Surrogate-model predictions

Al2O3 (space group C2/m), Sb migration by the vacancy mechanism, θ-phase, on Al's site, paired with a vacancy of Al, charge -3 by ML-predicted DFT-HSE06 -> migration barrier 2.81 eV
monoclinic HfO2 (space group P21/c), Sn on Hf's site next to interstitial N by ML-predicted DFT-HSE06 (remark: shallow levels aren't counted) -> trap level E_t − E_v (-1/-3) 3.67 eV